Machine-learning estimates, not calculations

Crystal & Theory & Work of separation [J/m²] \\
\hline
hexagonal VP(101̄0) with an orthorhombic Ag₃Sn(001) overlayer & ML-r2SCAN+rVV10 & 1.51 \\